crystal, symmetry, functional, result
Hf4N2Te, R-3m, ML-r2SCAN, reflectance (633 nm) 54.4 %
LiNaTeSe3, P21/m, ML-r2SCAN+SOC, valence spin splitting 0.00 meV
Ti2Mn2InGaW10, P21/m, ML-r2SCAN, colour CIELAB (L*) 79.4
CoNaF4, P-4n2, ML-r2SCAN+U, distance to the next valence band of its spin 0.004 eV